Surrogate-model predictions

## P42/mnm TiO2(110) on F-43m ScNiSb(110)
ML-estimated r2SCAN+rVV10 results
interface separation energy: 1.14 J/m²

## L10 MnPt (101)/cubic ScAuSn (100) interface
ML-estimated r2SCAN+rVV10 results
remark: this method failed a lab check: work of separation
interface separation energy: 2.17 J/m²